* Mg2In2Te2S3 in C2: ML-r²SCAN+rVV10 (remark: without LO-TO splitting) highest phonon wavenumber at q = 0 (without LO–TO splitting) 357 cm⁻¹
* ZnPtF6 in R-3m, (11-20) surface, from the bulk band edges: ML-HSE06 valence band maximum below the vacuum level 10.67 eV
* a-Al₂O₃–crystalline HfPtC₂ interface, with 7 O/nm² at the interface: ML-r²SCAN (remark: a learned potential made the glass; this method failed a lab check) effective work function (EWF) 4.60 eV
* diamond(111)–YPt₂ interface: ML-r²SCAN interface energy 3.65 J/m2
* ZnAgTeF in P3m1: ML-r²SCAN (remark: without LO-TO splitting) highest phonon wavenumber at q = 0 (without LO–TO splitting) 292 cm⁻¹
* Sr₄GeSiB₄O₁₄ in P1: ML-HSE06 with spin-orbit coupling where it matters, over all directions conduction-band effective mass 0.58 mₑ
* (001)-oriented CaSiO₃ surface in C2/c, from the bulk band edges: ML-HSE06 valence band maximum below the vacuum level 7.72 eV
* ZrCoRuIn in F4̄3m: ML-r²SCAN bulk modulus B 158 GPa
* W₃Te₂Se₄ in P6̄m2, substitutional germanium on the tungsten site, under the most favorable growth conditions for the defect: ML-r²SCAN+rVV10 with HSE06 band edges (remark: further charges may be stable) midgap formation energy 2.15 eV
* TlGa₃As₂SeS₄ in Cc: ML-r²SCAN mh 1.37 mₑ
* TaAlCu₄S₁₀ in Cc: ML-r²SCAN and r²SCAN+rVV10 high-frequency dielectric constant ε∞ 8.7
* ThFe₂(SeO₃)₄ in P1: ML-r²SCAN+U conduction-band effective mass 34 mₑ